ML-r²SCAN+rVV10 gives GaP(111)B (F-43m) with a Mo2N(100) (I41/amd) overlayer (remark: this method failed a lab check) an interfacial work of separation of 2.43 J m⁻². ML-r²SCAN predicts that HfSc4Cr3Co6Ir2 (P4/mmm) has a plasma frequency of 2.70 eV.